Machine-learning estimates, not calculations

wurtzite GaN, As on Ga's site next to B on Ga's site by ML-estimated HSE06 (remark: shallow levels aren't counted) → transition level below conduction band (+2/0) 0.83 eV
monoclinic ZrO2, In on the Zr site beside B substituting for Zr by estimated HSE06 (remark: shallow levels aren't counted) → transition level below conduction band (+2/+1) 4.95 eV
diamond cubic Si [Fd-3m], Fe_i-Ni_i complex by surrogate HSE06 (remark: shallow levels aren't counted) → distance of the +1/0 level below the conduction band 0.4 eV